At the ML-DFT (r2SCAN) level, Sr2Al3ZnAs4 in P-4m2 shows a reflectance at 550 nm of 32.4 %. According to ML-DFT (r2SCAN), La₆NiGa₂ in P-62m, No. 189 has an elastic constant C12 of 31 GPa. At the ML-r2SCAN+rVV10 with HSE06 band edges level, Cmcm SnSe(010) on P212121 BaSiO3(001) shows a CBO (SnSe relative to BaSiO₃) of -2.75 eV. According to ML-HSE06 with spin–orbit coupling, the MgSe₀.₆₂₅S₀.₃₇₅–In₀.₈₇₅Ga₀.₁₂₅As₀.₆₂₅P₀.₃₇₅ heterointerface, strained to InP (110) has an estimated band gap of MgS₀.₃₇₅Se₀.₆₂₅ of 3.66 eV.